These notes report only estimates from a machine-learned model of what the named methods would give, not calculations or measurements. Some random noise has been added.

Estimated segregation energy (negative when the best interface site is more stable than a site inside the semiconductor) for Mg on a host lattice site at the Ge(111) face beneath a layer of La (fcc) (remark: an idealized interface) (ML-estimated r2SCAN): -3.03 eV.
The relaxed interfacial work of separation that ML-estimated r2SCAN assigns to BiOCl(001) (matlockite structure) covered first with B at 11.9 atoms per nm² and then with Pt(001) (remark: not checked against measurements) is 0.04 J/m².
The ML-estimated r2SCAN+rVV10 value of the relaxed separation work for Sn(100) deposited over a sheet density of 9.2e14 S atoms per cm² on spinel-type ZnAl2O4(001) (remark: this method failed a lab check: a work of adhesion's change between two substrates) is 0.6 J/m².
For the segregation energy (dopant energy at the best interface site minus that inside the semiconductor) for one Ru atom in an interstitial position at the interface of Si(110) with an overlayer of Cu (fcc) (remark: an idealized interface), the ML-estimated r2SCAN value is -1.8 eV.
The entry for a monovacancy with three B substituted in its first shell in Ge after capturing Pd at an interstitial site (remark: all defects neutral) records the ML-estimated HSE06 incremental interstitial binding energy as 3.7 eV.
The predicted segregation energy (negative when the best interface site is more stable than a site inside the semiconductor) for the W_i defect at the Hf2Ga3 (relaxed from COD 1522706)/Ge(111) interface (remark: an idealized interface), using ML-estimated r2SCAN, is -3.27 eV.
The ML-estimated r2SCAN+rVV10 relaxed interfacial work of separation for a film of Cu(111) on TaN(11-20) (ε-TaN structure) with a sheet density of 1.1e15 Si atoms per cm² at the interface (remark: this method has passed no lab check, and failed one on pairs that react) is 1.9 J/m².
Q: What is the ML-estimated HSE06 binding energy (energy released when two neutral defects form a neutral pair) for the nearest-neighbour configuration of Y substituting for Si and interstitial S in Si (Fd-3m)? A: about 2.4 eV.
